monoclinic Ba3Cd4Ga2 [#12] by ML-DFT-r2SCAN => smallest intraband plasma frequency 1.99 eV
tetragonal Li3Ga9BiIrRh2 [#123] by ML-DFT-r2SCAN => smallest intraband plasma frequency 3.57 eV
rhombohedral ZnAg4Al2 [#166] by ML-DFT-r2SCAN => smallest intraband plasma frequency 7.23 eV
SrGa5 [Pnma] by ML-DFT-r2SCAN => smallest intraband plasma frequency 2.17 eV
Fe4Rh5Zn [P4/mmm] by ML-DFT-r2SCAN => smallest intraband plasma frequency 3.86 eV
rhombohedral Ti10GaSb2C7 [#160] by ML-DFT-r2SCAN => smallest intraband plasma frequency 1.80 eV
Sr2Ba3Ge4 [P21/c] by ML-DFT-r2SCAN => smallest intraband plasma frequency 0.92 eV
Sr6NiAu2 [Pnnm] by ML-DFT-r2SCAN => smallest intraband plasma frequency 1.63 eV
rhombohedral Rh3Si2Al2 [#166] by ML-DFT-r2SCAN => smallest intraband plasma frequency 4.04 eV
tetragonal Th3C4Sb [#121] by ML-r2SCAN+rVV10 => smallest intraband plasma frequency 1.54 eV
trigonal SrSc6Ga4Cu2Ag10Pd2 [#157] by ML-DFT-r2SCAN => smallest intraband plasma frequency 2.43 eV
monoclinic SiSn3BiPd4W5 [#10] by ML-DFT-r2SCAN => smallest intraband plasma frequency 1.54 eV
orthorhombic CuInPoSe [#24] by ML-r2SCAN+rVV10 => smallest intraband plasma frequency 0.45 eV
monoclinic CoRh2Pt [#11] by ML-DFT-r2SCAN => smallest intraband plasma frequency 4.54 eV
tetragonal AgGd6Au [#123] by ML-DFT-r2SCAN => smallest intraband plasma frequency 1.86 eV
TiZn2Al [Pmmm] by ML-DFT-r2SCAN => smallest intraband plasma frequency 3.89 eV